Throughout this document, values are a machine-learned model's estimates of what the named functional would produce, not calculations or measurements. Some random noise has been added.

At the ML-predicted r2SCAN level, the interface segregation energy (lowest-energy interface site minus semiconductor bulk site) for the Sb/Si(100) heterointerface hosting the Ga-on-Si substitution (remark: an idealized interface) is about -0.8 eV.
For F at an interstitial site where Zn (hcp) meets Si(110) (remark: an idealized interface), the dopant segregation energy (best interface site relative to the semiconductor interior, negative if the interface is preferred) expected from ML-predicted r2SCAN is about -1.5 eV.
We consider a single In atom replacing Si placed at the HfN-on-Si(110) interface (remark: an idealized interface), for which the ML-predicted r2SCAN segregation energy per atom (most stable interface position minus a position inside the semiconductor) is -0.95 eV.
The table lists the ML-predicted r2SCAN interface segregation energy (referenced to the dopant inside the semiconductor, negative if the best interface site attracts it) for the Ta/Si(110) interface with Ge on a host lattice site (remark: an idealized interface) as 0.1 eV.
